Surrogate-model predictions

compound; symmetry; case; theory; remark; result
AlAs; F-43m; Ge migration by the interstitial mechanism, zinc-blende, charge 0; surrogate DFT-r2SCAN; -; migration barrier 0.87 eV
m-HfO₂; -; boron–scandium complex (B_{Hf}–Sc_{Hf}); estimated DFT-HSE06; shallow levels aren't counted; (3−/2−) charge transition level below the CBM 0.29 eV
GaSb; #216; interstitial germanium diffusion, zinc-blende, charge state +2; ML-DFT-HSE06; -; migration barrier 1.21 eV
InP; #216; migration of the Ba_{In}–Va_{In} pair, zinc-blende, charge state -4; ML-DFT-r2SCAN; -; migration barrier 2.17 eV
rutile SnO₂; -; calcium–germanium complex (Ca_{Sn}–Ge_{Sn}); surrogate DFT-HSE06; -; E_bind (energy released on pairing) for (Ca_{Sn}–Ge_{Sn})• formed from Ca_{Sn}× + Ge_{Sn}• 0.81 eV
wurtzite AlN; P63mc; S on N's site next to interstitial Co; ML-predicted DFT-HSE06; -; E_bind (energy released on pairing) for (S_{N}–Coᵢ)•• formed from S_{N}• + Coᵢ• -0.64 eV
diamond (C); -; nitrogen–sodium complex (N_{C}–Naᵢ); ML-DFT-HSE06; -; E_bind (energy released on pairing) for (N_{C}–Naᵢ)× formed from N_{C}′ + Naᵢ• 2.7 eV
GaN; P63mc; S migration by the interstitial mechanism, wurtzite, charge -2; ML-estimated DFT-r2SCAN; -; migration barrier 1.25 eV
Si; #227; migration of the Ca_{Si}–Va_{Si} pair, diamond-cubic, charge state -2; surrogate DFT-r2SCAN; -; migration barrier 2.54 eV
InGaZnO₄; #10; interstitial vanadium diffusion, ordered crystalline, charge state +5; surrogate DFT-HSE06; -; migration barrier 1.57 eV
ZnTe; #216; migration of the C_{Zn}–Va_{Zn} pair, zinc-blende, charge state 0; ML-estimated DFT-r2SCAN; -; migration barrier 2.45 eV
baddeleyite (ZrO₂); -; carbon–copper complex (C_{O}–Cu_{Zr}); estimated DFT-HSE06; -; E_bind (energy released on pairing) for (C_{O}–Cu_{Zr})•••• formed from C_{O}•••••• + Cu_{Zr}′′ 3.88 eV
bixbyite In₂O₃; -; copper–copper complex (Cuᵢ–Cuᵢ); ML-predicted DFT-HSE06; -; E_bind (energy released on pairing) for (Cuᵢ–Cuᵢ)• formed from Cuᵢ• + Cuᵢ• + e⁻ 0.1 eV
Ge; #227; migration of the Ru_{Ge}–Va_{Ge} pair, diamond-cubic, charge state 0; ML-DFT-r2SCAN; -; migration barrier 1.38 eV
wurtzite ZnO; -; chlorine–zinc complex (Clᵢ–Znᵢ); surrogate DFT-HSE06; -; E_bind (energy released on pairing) for Fermi level at the conduction band minimum -0.12 eV
corundum (Al₂O₃); -; carbon–strontium complex (C_{O}–Sr_{Al}); surrogate DFT-HSE06; shallow levels aren't counted; (2+/3+) charge transition level above the VBM 2.42 eV
HfSiO₄; #141; lanthanum–tellurium complex (La_{Hf}–Te_{O}); estimated DFT-HSE06; shallow levels aren't counted; (2−/1−) charge transition level above the VBM 6.97 eV
rock salt MgO; -; nitrogen–cobalt complex (N_{O}–Coᵢ); ML-DFT-HSE06; -; E_bind (energy released on pairing) for (N_{O}–Coᵢ)••• formed from N_{O}• + Coᵢ•• 0.49 eV
BeO; P63mc; As migration by the vacancy mechanism, wurtzite, on O's site, paired with a vacancy of O, charge +1; estimated DFT-HSE06; -; migration barrier 3.37 eV
Ga₂O₃; #12; interstitial nickel diffusion, β-phase, charge state 0; estimated DFT-r2SCAN; -; migration barrier 0.36 eV
BN; #216; beryllium–chlorine complex (Be_{B}–Clᵢ); surrogate DFT-HSE06; shallow levels aren't counted; (2−/1−) charge transition level above the VBM 4.9 eV
cubic Y2O3; Ia-3; Mn on Y's site next to interstitial C; ML-estimated DFT-HSE06; -; E_bind (energy released on pairing) for (Mn_{Y}–Cᵢ)• formed from Mn_{Y}′ + Cᵢ•• 2.22 eV
α-quartz SiO2; P3221; Fe on Si's site next to interstitial F; ML-predicted DFT-HSE06; shallow levels aren't counted; (1−/0) charge transition level above the VBM 2.43 eV
SiC; #216; migration of the Hf_{Si}–Va_{Si} pair, 3C, charge state -1; surrogate DFT-HSE06; -; migration barrier 4.16 eV
TiO₂; #136; interstitial platinum diffusion, rutile, charge state 0; estimated DFT-r2SCAN; -; migration barrier 1.09 eV
ZnSe; F-43m; Nb migration by the vacancy mechanism, zinc-blende, on Zn's site, paired with a vacancy of Zn, charge -2; surrogate DFT-r2SCAN; -; migration barrier 1.58 eV
Si2N2O; Cmc21; Mg on Si's site next to a vacancy of O; ML-predicted DFT-HSE06; -; E_bind (energy released on pairing) for Fermi level at the valence band maximum 1.54 eV
zinc-blende gallium arsenide; F4̄3m, No. 216; complex formed by a bromine-for-arsenic substitution and a carbon-for-arsenic substitution; estimated DFT-HSE06; shallow levels aren't counted; (1−/1+) charge transition level above the VBM 1.25 eV
TiSi₂; #70; migration of the Ag_{Si}–Va_{Si} pair, C54; estimated DFT-r2SCAN; -; migration barrier 1.32 eV
tungstenite (WS₂); #194; carbon–indium complex (C_{S}–In_{W}); estimated DFT-HSE06; -; E_bind (energy released on pairing) for (C_{S}–In_{W})′′ formed from C_{S}× + In_{W}′′ 0.28 eV
rhombohedral LaAlO₃; #167; fluorine–strontium complex (F_{O}–Sr_{La}); estimated DFT-HSE06; shallow levels aren't counted; (0/1+) charge transition level above the VBM 0.09 eV
zinc blende Si₀.₅Ge₀.₅; -; vacancy–sodium complex (Va_{Ge}–Naᵢ), an ordered alloy; ML-estimated DFT-HSE06; -; E_bind (energy released on pairing) for (Va_{Ge}–Naᵢ)× formed from Va_{Ge}′ + Naᵢ• 1.03 eV